Provenance: each value below was estimated by a machine-learned model emulating the named method, and none was calculated or measured. Some random noise has been added.

Modelling the Ga-on-Si substitution at the Ta3Sn (relaxed from COD 4123983)/Si(110) interface (remark: an idealized interface) with estimated r2SCAN, one finds that the dopant segregation energy (positive if the dopant prefers the semiconductor interior to every interface site) is about -0.9 eV.
The value we adopt for the estimated HSE06 defect-pair binding energy (all species neutral, positive for attraction) of Zn occupying one Zr site immediately neighbouring Hf on the Zr sublattice in monoclinic ZrO2 is 0.2 eV.
If estimated r2SCAN is used for an extra Pd atom between lattice sites at the plane of contact between Pt and Ge(111) (remark: an idealized interface), the resulting segregation energy (dopant energy at the best interface site minus that inside the semiconductor) is -1.65 eV.
The value we adopt for the estimated r2SCAN relaxed work of adhesion of NiAl(110)/fluorite-type ThO2(111) with an amount of C equivalent to 0.75 ML between film and substrate (remark: not checked against measurements) is 0.1 J/m².
Method: estimated r2SCAN; property: segregation energy (energy change on moving the dopant from inside the semiconductor to its most stable interface site); structure: a single Se atom replacing Ge at the junction of Mo3Si (A15) and Ge(111) (remark: an idealized interface); value: -2.7 eV.
Going by estimated r2SCAN+rVV10, the relaxed interfacial work of separation for Nb(110) on Ti-ended Ti2AlN(0001) (211 MAX structure) with B at an areal density of 6.5 nm^-2 where the two meet (remark: this method has passed no lab check, and failed one on pairs that react) should be 5.6 J/m2.
If you need the defect-pair binding energy (all species neutral, positive for attraction) for SiGe containing O at an interstitial site and the Bi_Ge substitutional defect as nearest neighbours, estimated HSE06 gives 0.3 eV.
Note on a film of Sb(0001) on W2C(111) (ζ-Fe2N structure) with C at 1.10 monolayer coverage at the interface (remark: this method has passed no lab check, and failed one on pairs that react): work of separation after relaxation with estimated r2SCAN+rVV10 is 0.9 J/m2.
For the N interstitial where CuAl2 meets Ge(110) (remark: an idealized interface), we find the estimated r2SCAN interfacial segregation energy to be -4.2 eV.
Estimated HSE06 incremental interstitial binding energy for Ge containing a single Cu interstitial attached to a vacancy whose nearest neighbours include four B (remark: all defects neutral): 2.6 eV.
The short answer is that the estimated HSE06 pair binding energy (neutral charge states, negative if unbound) for the first-neighbour pair formed by one Sc atom in place of a host Ga atom and Sb occupying one Ga site in GaAs is 0.7 eV.
For the pair binding energy for a complex of the Se_F substitutional defect and Re substituting for Ca at nearest-neighbour separation in CaF2 (Fm-3m) (remark: all defects neutral), the estimated HSE06 value is 6.0 eV.
For reference, the estimated HSE06 full dissociation energy (cost of separating the cluster into a vacancy and individual dopants, all neutral) for a complex of one vacancy and three P and one Ga on adjoining lattice sites in Si (Fd-3m) is 6.4 eV.
Turning to a single N interstitial bound to a vacant site bordered by three C in substitutional positions in germanium, the estimated HSE06 neutral-interstitial binding energy amounts to about 3.77 eV.
